# Predictions of a model fitted to DFT for possibly hypothetical materials (not simulated directly)

crystal & functional & remark & work of separation [J m-2] \\
\hline
2L-CrP$_{2}$Se$_{7}$ & ML-r2SCAN+rVV10 & this method failed a lab check & 0.26 \\
2L-HfGeS$_{4}$ & ML-r2SCAN+rVV10 & this method failed a lab check & 0.28 \\
bilayer Ta3SeI7 & ML-r2SCAN+rVV10 & this method failed a lab check & 0.26 \\
2L-MnBr$_{2}$ & ML-r2SCAN+rVV10 & this method failed a lab check & 0.20 \\
2L-Nb$_{3}$IrS$_{8}$ & ML-r2SCAN+rVV10 & this method failed a lab check & 0.35 \\
2L-TaNi$_{2}$TeSe & ML-r2SCAN+rVV10 & this method failed a lab check & 0.37 \\
2L-Sb$_{4}$Te$_{3}$Se$_{3}$ & ML-r2SCAN+rVV10 & this method failed a lab check & 0.31 \\
bilayer InGeSe3 & ML-r2SCAN+rVV10 & this method failed a lab check & 0.26 \\
2L-ZrSe$_{2}$I$_{2}$ & ML-r2SCAN+rVV10 & this method failed a lab check & 0.23 \\
2L-Pd$_{2}$TlSe$_{3}$ & ML-r2SCAN+rVV10 & this method failed a lab check & 0.53 \\
2L-AlOBr & ML-r2SCAN+rVV10 & this method failed a lab check & 0.22 \\
bilayer AgCSO3F3 & ML-r2SCAN+rVV10 & this method failed a lab check & 0.15 \\
bilayer Ru3IrSe8 & ML-r2SCAN+rVV10 & this method failed a lab check & 0.52 \\
2L-MnSe$_{2}$O$_{5}$(OH) & ML-r2SCAN+rVV10 & this method failed a lab check & 0.35 \\
2L-NiSi$_{2}$ & ML-r2SCAN+rVV10 & this method failed a lab check & 0.40 \\
bilayer Hf2PTe2 & ML-r2SCAN+rVV10 & this method failed a lab check & 0.36 \\